Output of a DFT surrogate for known or invented materials

Formula  Symmetry  System  Theory  Result
CdTe  F-43m  (110) surface  ML-r2SCAN  r2SCAN-calculated oxygen adsorption energy ΔE_O 2.10 eV
tetragonal FeCoAs4  I4_1/amd  (1 1 2) facet  ML-r2SCAN  r2SCAN-calculated sulfur adsorption energy ΔE_S -0.51 eV
TiGaO2  P63/mmc  (10-10) surface  an ML model of the study of adsorption in HSE06+D4 (starting from r²SCAN's structures)  energy of adsorption of CO from the D4-corrected HSE06 hybrid functional -0.70 eV
cubic Ag5PbBi  P4_332  (2 1 1) facet  ML-RPBE  energy of hydrogen adsorption with the revised Perdew–Burke–Ernzerhof (RPBE) functional 0.27 eV
trigonal CoPdSb2  P-3m1  (10-10) facet  ML-r2SCAN  r²SCAN adsorption energy of CO -1.46 eV
monoclinic LaMnSiO5  C2/c  (0 2 1) facet  ML-RPBE  energy of hydrogen adsorption with the revised Perdew–Burke–Ernzerhof (RPBE) functional -0.64 eV
rhombohedral TlFe3S5  R-3m  (01-15) facet  an ML model of the study of adsorption in HSE06+D4 (starting from r²SCAN's structures)  energy of adsorption of OH from the D4-corrected HSE06 hybrid functional 0.70 eV
Y2AuTe  Cmcm  (010) surface  an ML model of the study of adsorption in HSE06 (starting from r²SCAN's structures)  CO adsorption energy (HSE06) -0.67 eV
orthorhombic YSc2Zn8Ru  Cmmm  (0 1 0) facet  ML-RPBE  energy of sulfur adsorption with the revised Perdew–Burke–Ernzerhof (RPBE) functional -2.29 eV
orthorhombic SrIn2GeO6  Iba2  (1 0 0) facet  ML-RPBE  energy of oxygen adsorption with the revised Perdew–Burke–Ernzerhof (RPBE) functional 2.50 eV
cubic CaCe3N4  Pm-3m  (3 1 0) facet  ML-r2SCAN  r2SCAN-calculated oxygen adsorption energy ΔE_O -1.62 eV
orthorhombic Sc3CoC4  Immm  (1 2 1) facet  ML-RPBE  energy of carbon adsorption with the revised Perdew–Burke–Ernzerhof (RPBE) functional 1.91 eV
orthorhombic Th2Mn3B6  Cmmm  (2 2 1) facet  ML-r2SCAN  r2SCAN-calculated oxygen adsorption energy ΔE_O -2.54 eV
tetragonal Ti4V2BiAs3  P-4m2  (0 0 1) facet  ML-RPBE  OOH adsorption energy (RPBE) 3.12 eV
CeNi4P3  P4/mmm  (112) surface  ML-RPBE  energy of oxygen adsorption with the revised Perdew–Burke–Ernzerhof (RPBE) functional -0.59 eV
tetragonal Pt4In4Al  I4/mmm  (1 0 3) facet  an ML model of the study of adsorption in HSE06 (starting from r²SCAN's structures)  E_ads(H) from HSE06 -0.34 eV